A fitted model's guesses for real and hypothetical materials (not simulated directly):

With ML-r2SCAN with HSE06 band edges, we obtain for O on Sb's site in Ga3AlSb4 (I-42m) (remark: further charges may be stable) a transition level below conduction band (0/-1) of 0.65 eV.
With ML-r2SCAN with spin–orbit coupling, we obtain for triclinic C20H18P4O12Se2 (P-1) a conduction spin splitting coefficient α of 0.0000 eV Å.